Rough figures, taken from calculations and perturbed at random.

Within approximate r²SCAN (Ansatz, on a learned potential's structure, coarse mesh), the average segregation energy per defect for a Σ3(111) grain boundary in Mo with its tight atom taken out comes to about -3.33 eV.
[approximate HSE06 (Ansatz, on a learned potential's structure, mesh ang: 24)] The average segregation energy per defect for a Σ5 (210) grain boundary in iridium with chlorine replacing the host atom at the spacious site is about -2.36 eV.
For reference, the approximate r²SCAN average segregation energy per defect for a (11-23) grain boundary in Ru with S in hole 1 and S in hole 2 is -2.42 eV.
The table lists the approximate r²SCAN (Ansatz, on a learned potential's structure, coarse mesh) average segregation energy per defect for a 3-fold supercell of the tungsten Σ3(112) grain boundary with fluorine and silicon at interstitial positions 1 and 3, respectively, and sulfur replacing the compressed host atom as -0.1 eV.
As for a (11-23) GB in Ru with O inserted in interstice 2, the average segregation energy per defect with approximate r²SCAN comes out at -2.7 eV.
